Neural-network predictions for materials that may not exist:

[ML-DFT (r2SCAN)] Yb2Y3Mg6Al4Zn18 (space group P6/mmm, No. 191): luminous transmittance of a 10 nm thick film = 16.7 %